Values estimated by a neural network for possibly hypothetical materials:

compound & symmetry & case & theory & ΔH$_{sol}$ (elemental solute reference) [eV] \\
\hline
carbon & P6$_3$/mmc & isolated W impurity & ML-r2SCAN+rVV10 & 4.8 \\
Bi & R-3m & dilute Y solute & ML-r2SCAN+rVV10 & -0.8 \\
Nb & Im-3m & dilute As solute & ML-DFT (r2SCAN) & -1.2 \\
Sn & I41/amd & dilute Zr solute & ML-DFT (r2SCAN) & 0.2 \\
face-centered cubic gold & - & isolated Se impurity & ML-DFT (r2SCAN) & 1.0 \\
antimony & R$\bar{3}$m & isolated Se impurity & ML-r2SCAN+rVV10 & -0.1 \\
silver & Fm$\bar{3}$m & isolated Cr impurity & ML-DFT (r2SCAN) & 0.7 \\
W & Im-3m & dilute Ti solute & ML-DFT (r2SCAN) & -0.7 \\
Si & I41/amd & dilute Bi solute & ML-DFT (r2SCAN) & 2.1 \\
face-centered cubic hafnium & - & isolated Ga impurity & ML-DFT (r2SCAN) & -0.6 \\
vanadium & Im$\bar{3}$m & isolated Sn impurity & ML-DFT (r2SCAN) & -0.5 \\
face-centered cubic zinc & - & isolated S impurity & ML-DFT (r2SCAN) & 0.7 \\
palladium & Fm$\bar{3}$m & isolated Ge impurity & ML-DFT (r2SCAN) & -1.4 \\
beryllium & P6$_3$/mmc & isolated Ni impurity & ML-DFT (r2SCAN) & 0.0 \\
Cu & Fm-3m & dilute Sc solute & ML-DFT (r2SCAN) & 0.0 \\
tellurium & Fm$\bar{3}$m & isolated Zr impurity & ML-DFT (r2SCAN) & -2.5 \\
bcc molybdenum & - & isolated Sr impurity & ML-DFT (r2SCAN) & 4.8 \\
Al & Fm-3m & dilute Si solute & ML-DFT (r2SCAN) & 0.7 \\
body-centered cubic tantalum & - & isolated Rh impurity & ML-DFT (r2SCAN) & -1.5 \\
alpha-chromium & - & isolated Ta impurity & ML-DFT (r2SCAN) & 0.6 \\
rhenium & P6$_3$/mmc & isolated Mn impurity & ML-DFT (r2SCAN) & 0.2 \\
dysprosium & I4$_1$/amd & isolated La impurity & ML-DFT (r2SCAN) & 0.2 \\
magnesium & Im$\bar{3}$m & isolated W impurity & ML-DFT (r2SCAN) & 2.1 \\
beta-titanium & - & isolated Pt impurity & ML-DFT (r2SCAN) & -2.4 \\